Surrogate-model predictions

formula & space group & case & theory & remark & result \\
\hline
TiO2 & I41/amd & As migration by the interstitial mechanism, anatase, charge +1 & estimated r2SCAN meta-GGA & - & migration barrier 1.09 eV \\
4H-carborundum & - & Nᵢ-Cl_C & ML-predicted HSE06 hybrid DFT & - & E_b (positive means attraction) for p-type limit, E_F = E_v -0.91 eV \\
θ-aluminum(III) oxide & - & Cl_O-Ca_Al & estimated HSE06 hybrid DFT & shallow levels aren't counted & E(2+/+) - E_VBM 0.21 eV \\
α-tin(II) oxide & #129 & N_O-Hf_Sn & ML-estimated HSE06 hybrid DFT & shallow levels aren't counted & E(0/-) - E_VBM 0.23 eV \\
beta-trisilicon tetranitride & - & Feᵢ-Se_N & ML-HSE06 hybrid DFT & - & E_b (positive means attraction) for (Se_N–Feᵢ) (q = -1) formed from Se_N (q = -1) + Feᵢ (q = 0) 0.96 eV \\
diamond-cubic Ge & Fd-3m & Ga on Ge's site next to H on Ge's site & ML-HSE06 hybrid DFT & - & E_b (positive means attraction) for (Ga_Ge–H_Ge) (q = -4) formed from Ga_Ge (q = -1) + H_Ge (q = -3) -0.79 eV \\
β-gallium sesquioxide & - & Crᵢ-Fe_Ga & surrogate HSE06 hybrid DFT & - & E_b (positive means attraction) for (Fe_Ga–Crᵢ) (q = 0) formed from Fe_Ga (q = -1) + Crᵢ (q = +1) 0.85 eV \\
hexagonal boron nitride & - & Sr_B-Al_B & estimated HSE06 hybrid DFT & - & E_b (positive means attraction) for neutral defects 0.89 eV \\
low quartz (silicon(IV) oxide) & - & Hᵢ-Te_O & ML-estimated HSE06 hybrid DFT & - & E_b (positive means attraction) for neutral defects 0.83 eV \\
monoclinic zirconium(IV) oxide & - & Oᵢ-Cuᵢ & surrogate HSE06 hybrid DFT & - & E_b (positive means attraction) for (Cuᵢ–Oᵢ) (q = -1) formed from Cuᵢ (q = +1) + Oᵢ (q = -2) 0.78 eV \\
zinc blende SiGe & - & Ta_Ge-Se_Ge, long-range-ordered alloy & estimated HSE06 hybrid DFT & - & E_b (positive means attraction) for neutral defects 0.45 eV \\
boron monoarsenide (BAs) & #216 & migration of the calcium interstitial, zinc-blende, doubly positive & surrogate HSE06 hybrid DFT & - & migration barrier 1.97 eV \\
ZnSe & F-43m & Zr migration by the interstitial mechanism, zinc-blende, charge +4 & estimated HSE06 hybrid DFT & - & migration barrier 1.88 eV \\
red copper oxide (Cu₂O) & #224 & migration of the argon interstitial, cuprite, net charge 0 & ML-r2SCAN meta-GGA & - & migration barrier 0.25 eV \\
aluminium nitride (AlN) & - & Si_N-Be_Al & estimated HSE06 hybrid DFT & - & E_b (positive means attraction) for (Be_Al–Si_N) (q = +6) formed from Be_Al (q = 0) + Si_N (q = +5) + h⁺ 4.08 eV \\
elemental silicon (Si) & - & Beᵢ-P_Si & estimated HSE06 hybrid DFT & - & E_b (positive means attraction) for (P_Si–Beᵢ) (q = +1) formed from P_Si (q = +1) + Beᵢ (q = 0) 0.28 eV \\
rutile tin(IV) oxide & #136 & Va_Sn-Ge_Sn & ML-predicted HSE06 hybrid DFT & - & E_b (positive means attraction) for E_F = E_v + E_g/2 0.58 eV \\
bromellite (beryllium monoxide) & - & Cd_Be-C_Be & ML-HSE06 hybrid DFT & - & E_b (positive means attraction) for neutral defects 0.8 eV \\
monoclinic hafnium(IV) oxide & - & Sr_Hf-Cd_Hf & estimated HSE06 hybrid DFT & shallow levels aren't counted & E_CBM - E(-/2-) 4.53 eV \\
carbon (C) & #227 & copper–vacancy pair moving on the carbon sublattice, diamond-cubic, singly negative & ML-estimated HSE06 hybrid DFT & - & migration barrier 8.19 eV \\
wurtzite GaN & P63mc & As on N's site next to Y on Ga's site & ML-HSE06 hybrid DFT & shallow levels aren't counted & E_CBM - E(+/0) 2.58 eV \\
disilicon dinitride oxide (Si₂N₂O) & #36 & Niᵢ-Va_Si & ML-estimated HSE06 hybrid DFT & shallow levels aren't counted & E_CBM - E(3-/4-) 0.88 eV \\
HfZrO4 & Pc & F on O's site next to Si on O's site, an ordered alloy & surrogate HSE06 hybrid DFT & shallow levels aren't counted & E(3+/+) - E_VBM 2.79 eV \\
bixbyite diindium trioxide & - & Mn_In-Li_In & ML-predicted HSE06 hybrid DFT & - & E_b (positive means attraction) for E_F = E_v + E_g/2 1.12 eV \\
2H-moly disulfide & - & In_Mo-Al_Mo & ML-estimated HSE06 hybrid DFT & - & E_b (positive means attraction) for (Al_Mo–In_Mo) (q = -3) formed from Al_Mo (q = -1) + In_Mo (q = -2) -0.48 eV \\
magnesium monoxide (MgO) & - & Kᵢ-Cᵢ & ML-predicted HSE06 hybrid DFT & - & E_b (positive means attraction) for (Cᵢ–Kᵢ) (q = 0) formed from Cᵢ (q = -1) + Kᵢ (q = +1) 0.82 eV \\
indium gallium zinc oxide (InGaZnO₄) & #10 & Mn_Zn-Be_In, long-range-ordered alloy & ML-predicted HSE06 hybrid DFT & - & E_b (positive means attraction) for n-type limit, E_F = E_c 0.07 eV \\
indium monophosphide (InP) & - & Ga_P-As_In & ML-HSE06 hybrid DFT & - & E_b (positive means attraction) for (As_In–Ga_P) (q = 0) formed from As_In (q = +1) + Ga_P (q = -1) 1.79 eV \\
rhombohedral lanthanum aluminium oxide & - & Liᵢ-F_O & ML-predicted HSE06 hybrid DFT & - & E_b (positive means attraction) for p-type limit, E_F = E_v -0.07 eV \\
yttrium sesquioxide (Y₂O₃) & #206 & migration of the platinum interstitial, bixbyite, net charge +4 & estimated HSE06 hybrid DFT & - & migration barrier 2.06 eV \\
zinc monoxide (ZnO) & - & Sc_Zn-P_O & ML-predicted HSE06 hybrid DFT & shallow levels aren't counted & E(4+/2+) - E_VBM 0.02 eV \\
scandium sesquioxide (Sc₂O₃) & #206 & iron–vacancy pair moving on the scandium sublattice, bixbyite, triply negative & ML-r2SCAN meta-GGA & - & migration barrier 2.29 eV \\